Estimates for ideal, clean interfaces

I4_1/amd LuVO4(100) on a P4_32_12 Y2Ge2O7(100) substrate was studied in ML-predicted r²SCAN+rVV10, where its work of separation W_sep equals 1.23 J m-2. P-6m2 MoC(10-11) on Pnnm FeP2(001) was studied in ML-predicted r²SCAN+rVV10 (remark: this method failed a lab check: work of separation), where its work of separation W_sep equals 3.62 J m-2. Within ML-predicted r²SCAN+rVV10, P63/mmc Ti(0001) on P4/nmm BiOF(001) (remark: this method failed a lab check: work of separation) is found to have a work of separation W_sep of 2.55 J m-2. I-4 Ti3Ge(101) on Pnnm FeAs2(010) was studied in ML-predicted r²SCAN+rVV10 (remark: this method failed a lab check: work of separation), where its work of separation W_sep equals 3.03 J m-2. Within ML-predicted r²SCAN+rVV10, P4/mmm NbIr(100) on a P4/mbm Nb3B2(100) substrate is found to have a work of separation W_sep of 5.66 J m-2. Within ML-predicted r²SCAN+rVV10, Fm-3m HfN(100) on a C2/m TaTe2(20-1) substrate is found to have a work of separation W_sep of 1.51 J m-2. Fm-3m ThN(111) on a P2_12_12 Pd7Se4(110) substrate was studied in ML-predicted r²SCAN+rVV10, where its work of separation W_sep equals 3.62 J m-2. Within ML-predicted r²SCAN+rVV10, C2/m TaSb2(20-1) on P4/nmm BaHfN2(001) (remark: this method failed a lab check: work of separation) is found to have a work of separation W_sep of 0.87 J m-2. Within ML-predicted r²SCAN+rVV10, R-3m CdCN2(01-12) on an Immm Sr2PdO3(001) substrate is found to have a work of separation W_sep of 0.74 J m-2. P6_3mc BeO(11-20) on a R-3m TlBiTe2(10-14) substrate was studied in ML-predicted r²SCAN+rVV10, where its work of separation W_sep equals 0.37 J m-2. Within ML-predicted r²SCAN+rVV10, P6_3/mmc ScTe(10-11) on a Pm-3m LuPd(110) substrate is found to have a work of separation W_sep of 1.65 J m-2. C2/c BiVO4(110) on an I4/mcm SrS2(100) substrate was studied in ML-predicted r²SCAN+rVV10, where its work of separation W_sep equals 0.93 J m-2. Fm-3m DyH2(111) on a P2_1/c Ba2Bi2O5(011) substrate was studied in ML-predicted r²SCAN+rVV10 (remark: this method failed a lab check: work of separation), where its work of separation W_sep equals 1.24 J m-2. P6_3/mmc Co(10-10) on a P6/mmm BaAg5(0001) substrate was studied in ML-predicted r²SCAN+rVV10, where its work of separation W_sep equals 2.34 J m-2. Within ML-predicted r²SCAN+rVV10, P6_3/mmc Ti2AlC(0001) on a P6_3/mmc SrIn2P2(0001) substrate (remark: this method failed a lab check: work of separation) is found to have a work of separation W_sep of 2.84 J m-2. Cmcm YGe3(001) on a Fm-3m Cs2GeF6(111) substrate was studied in ML-predicted r²SCAN+rVV10 (remark: this method failed a lab check: work of separation), where its work of separation W_sep equals 0.44 J m-2.